Rough figures, taken from calculations and perturbed at random

[approximate HSE06] zincblende indium(III) phosphide, defect pair of substitutional Be on the In site and substitutional Mg on the In site: association energy (EF at midgap, energy cost of separating the pair) = -0.23 eV
[approximate HSE06] monoclinic hafnia, defect pair of substitutional S on the O site and substitutional Y on the Hf site (remark: a level of S_O–Y_Hf may be missing): association energy ((S_O-Y_Hf)^{3+} from S_O^{4+} + Y_Hf^{-}, energy cost of separating the pair) = 1.61 eV